Estimates, from a fitted model

ML-estimated atomic volume [Å³ per atom]
Pt8Pd | 14.98
Li6.96K0.04NiN4 | 9.39
Fe0.136Mn0.034ZrSe2 | 23.8
Nb3NaN5 (Cmcm) | 11.63
MnCa4As2S8 | 22.8
Sn3PBH9 | 14.39
In2La | 28.3
AlCe3Br3 | 31.1
RuRbI3 | 36.6
Zn2H2As2CO7 | 12.54
H5AuHf6N2Cl2O | 12.91
C10H6Cl0.01Br1.99O2S3 | 13.96
Dy2Te4S11 | 24.9
V2YbK2CsO8 | 16.86
AgSbH8C2N2F6 | 10.82
TlH4Ti4Se8 | 18.79